Machine-learning estimates for possibly hypothetical materials (not simulated directly):

Cu5CdSi8O20(OH)4 [P1]
functional: ML-r²SCAN+U
remark: without LO-TO splitting
highest zone-center phonon frequency: 3659 cm-1

Sr2AgF8 [Immm]
functional: ML-r2SCAN
remark: without LO-TO splitting
highest zone-center phonon frequency: 565 cm-1

ZnMoF6 [R-3]
functional: ML-r²SCAN+U
remark: without LO-TO splitting
highest zone-center phonon frequency: 632 cm-1

Co2(SeO3)F2 [Pnma]
functional: ML-r²SCAN+U
remark: without LO-TO splitting
highest zone-center phonon frequency: 815 cm-1

Ca6Zn2SeO7 [I222]
functional: ML-r2SCAN
remark: without LO-TO splitting
highest zone-center phonon frequency: 549 cm-1

K7LiBi2Se2O13 [I-43m]
functional: ML-r2SCAN
remark: without LO-TO splitting
highest zone-center phonon frequency: 751 cm-1

Ca2Ge3O8 [R-3c]
functional: ML-r²SCANh
remark: without LO-TO splitting
highest zone-center phonon frequency: 754 cm-1

KYP4O12 [P2_1]
functional: ML-r2SCAN
remark: without LO-TO splitting
highest zone-center phonon frequency: 1323 cm-1